Machine-learning estimates for possibly hypothetical materials.

We ran ML-DFT (r2SCAN) on SnIrCoMn [F-43m, No. 216] and found that its ΔE_f is -0.29 eV atom⁻¹.
When PbRaF4 [P4/nmm, No. 129] is calculated with ML-DFT (r2SCAN), the ΔE_f is -3.33 eV atom⁻¹.
We ran ML-DFT (r2SCAN) on Y6Ag5Ge [Cmmm] and found that its ΔE_f is -0.41 eV atom⁻¹.
When Nb6Sr2P3S6 [P-31m, No. 162] is calculated with ML-r2SCAN+rVV10, the ΔE_f is -1.45 eV atom⁻¹.